crystal & space group & method & remark & result \\
\hline
bilayer Ta2CuI4 & - & ML-r2SCAN+rVV10 & this method failed a lab check & interfacial work of separation 0.265 J m⁻² \\
Rb6CuTe4 & P63mc & ML-r2SCAN+rVV10 & without LO-TO splitting & highest Γ-point phonon frequency 158 cm^-1 \\